# Surrogate-model predictions for materials that may not exist

[ML-GGA-PBEsol] ZrTaIn9B4 (P-3m1): resistivity ρ at 300 K = 21 μΩ cm
[ML-r²SCAN] TiNiAu2 (Pmmn): predicted energy gap = 0.0 eV
[ML-r2SCAN+rVV10] Sr2CaSnSe4 (P2/m): electron band mass = 0.4 m₀
[ML-r2SCAN+U] Ca2MnTaO6 (P2_1/c): heat of formation = -3.1 eV/atom
[ML-r²SCAN] YMo(PO4)3 (R3c), (11-20) surface: IP = 8.2 eV
[ML-r2SCAN+rVV10] Cs2ZnO2 (Ibam), (321) surface: γ_surf = 0.4 J/m²
[an ML model of a dielectric-dependent hybrid + spin-orbit coupling] NaTa0.75Sb0.25O3–BaZr0.5Ti0.5O3 heterointerface, pseudomorphic on PbGeO3(001) (remark: this method failed a lab check): VBO (NaTa0.75Sb0.25O3 relative to BaZr0.5Ti0.5O3) = -0.5 eV
[ML-r²SCAN] Nb(SeO3)Cl (P2_12_12_1), 300 K: isotopically pure κph = 1.9 W/(m K)
[ML-G0W0 with spin-orbit coupling] potassium yttrium pyrophosphate (P2): predicted energy gap = 8.8 eV
[ML-r2SCAN with HSE06 band edges] NpTaO5 (C2/c), Vac_O center, at the allowed chemical potentials that minimize its formation energy (remark: further charges may be stable): defect formation enthalpy with the Fermi energy at midgap = -0.1 eV
[ML-r2SCAN+rVV10] RbLi2VS2O2 (P-1): modulus of elasticity in shear = 13 GPa
[ML-r²SCAN] crystalline Ta3MoN4/Al2O3 interface (remark: a learned potential made the glass; this method failed a lab check): effective workfunction Φ_eff = 5.1 eV
[ML-r2SCAN+rVV10] a-Ge–P–Te (3 at.% Ge, 47 at.% P and 50 at.% Te) (remark: a learned potential made the glass): mass density (ρ) = 4.6 g/cm3
[ML-r²SCAN] crystalline TiN/HfO2 interface (remark: a learned potential made the glass): unrelaxed work of adhesion = 1.8 J/m²
[an ML model of a dielectric-dependent hybrid + spin-orbit coupling] KTaO3–BiAlO3 heterointerface, pseudomorphic on SrTiO3(001) (remark: this method failed a lab check): CBO (BiAlO3 relative to KTaO3) = -0.4 eV
[ML-r²SCAN] a-TeBiLaZrOx (Te:Bi:La:Zr = 71:13:11:5) (remark: a learned potential made the glass): dielectric constant κ (static) = 21